Output of a DFT surrogate for known or invented materials (not calculations)

ML-r2SCAN with HSE06's shift run on a-Y0.88Hf0.12O1.56 (remark: a learned potential made the glass; this method failed a lab check) finished: estimated optical band gap (Tauc) = 5.28 eV
ML-r2SCAN+rVV10 run on Cu2GeTe3(101) [Imm2] on BaTe(100) [Fm-3m] (remark: this method failed a lab check) finished: work of separation = 0.51 J/m2
ML-r²SCAN run on Ru/InAlP2(110) Schottky contact finished: specific interface energy γi = 0.95 J/m2
ML-r²SCAN run on InRu2Y3 (P4/mmm, no. 123) finished: G-modulus = 41.7 GPa
ML-r²SCAN run on GaS3Sb (R3m, no. 160), (01-15) surface finished: surface energy per unit area = 0.18 J/m2
ML-r2SCAN+rVV10 with HSE06 band edges run on Li2CeP2(0001) [P-3m1] grown on GaAs(111)A [F-43m], lattice match 3 finished: VBO (Li2CeP2 relative to GaAs) = -1.02 eV
ML-HSE run on CuF8Li2Zn (Cmmm, no. 65) finished: estimated Eg = 1.24 eV
ML-r²SCAN run on Ac4GeS3 (I4/mmm) finished: estimated Eg = 0.00 eV
ML-r2SCAN+U run on Al3CrO6 (P-31c, no. 163), at 300 kelvin finished: lattice thermal conductivity κ_pure of isotopically pure material = 29.9 W/m·K
ML-r2SCAN+rVV10 with HSE06 band edges run on monolayer MoTe2 on Ni(110) (remark: this method failed a lab check) finished: φBn = 0.68 eV
an ML model of the study of adsorption in HSE06+D4 (starting from r2SCAN+rVV10's structures) run on Ca2Pt2Sn3 (C2/m, no. 12), (001) surface finished: energy change on hydrogen adsorption using the HSE06 hybrid functional with Grimme's D4 dispersion = -0.28 eV
ML-r²SCAN run on K2Te14Zn13 (P-4m2, no. 115) finished: bulk modulus K = 40.9 GPa
ML-r2SCAN+rVV10 run on TiSi(210) [Pnma] on Sb2S3(100) [Pnma] (remark: this method failed a lab check) finished: work of separation = 0.90 J/m2
ML-r2SCAN+rVV10 run on a-Hf0.09B0.18N0.49H0.24 (ρ = 2.708 g/cm³) (remark: a learned potential made the glass) finished: Young's modulus = 268 GPa
ML-r2SCAN+rVV10 run on a-Ge0.16Sb0.46Te0.2Se0.18 (remark: a learned potential made the glass) finished: formation energy relative to the pure elements = 0.02 eV atom⁻¹
ML-DD-r2SCANH with spin-orbit coupling run on Ca5N5P (Pbcm, no. 57) finished: estimated Eg = 3.18 eV
ML-r²SCAN run on NiO7Ti3Yb (Cmm2, no. 35) finished: plasma frequency = 0.83 eV
ML-HSE06 with spin–orbit coupling run on In0.1875Al0.8125As0.625Sb0.375/In0.8125Al0.1875As0.875Sb0.125 heterostructure grown on InP(110) (remark: this method failed a lab check) finished: VBO (In0.1875Al0.8125As0.625Sb0.375 relative to In0.8125Al0.1875As0.875Sb0.125) = -0.20 eV
ML-r2SCAN+rVV10 run on Fm-3m Th(110) on Fm-3m Cu(111), fit 2 (remark: this method failed a lab check) finished: work of separation = 2.77 J/m2
ML-r2SCAN+U run on MoO5P (P4/n, no. 85), neutral Mo vacancy (V_Mo), Mo-rich conditions finished: formation energy E_f = 9.05 eV
ML-r²SCAN run on O2Sn (Pa-3, no. 205), neutral O vacancy (V_O), O-rich conditions finished: formation energy E_f = 3.96 eV
ML-r2SCAN with HSE06 band edges run on Fe2MoP12 (Pbcn, no. 60), H interstitial (H_i) (remark: further charges may be stable) finished: (0/+) charge transition level above the VBM = 0.56 eV
ML-r²SCAN run on a-Si0.73Y0.27O1.87 (remark: a learned potential made the glass) finished: static dielectric constant ε0 = 7.06
ML-r²SCAN run on Na3Pu2ZrS6 (C2/m) finished: bulk modulus K = 49.6 GPa